ML-r²SCAN with HSE06 band edges predicts that N-terminated diamond(100) contacted by Zr3In (remark: this method failed a lab check) has an n-SBH of 3.5 eV.